Output of a DFT surrogate for materials that may not exist:

Calculations on Zn$_2$CdMg$_2$Se$_5$ (Imm2) with ML-r²SCAN+rVV10 yield a bulk modulus of 57 GPa.

Calculations on CaLaPt4In2 (P-6m2) with ML-r2SCAN yield an unscreened plasma frequency of 4.77 eV.

With ML-r2SCAN, we obtain for InY$_3$ on an a-Al$_2$O$_3$ substrate (remark: a learned potential made the glass) an unrelaxed W$_{sep}$ of 3.38 J m⁻².

Calculations on CaLu$_6$TeO$_{12}$ (C2/c) with ML-HSE06 yield a predicted energy gap of 3.73 eV.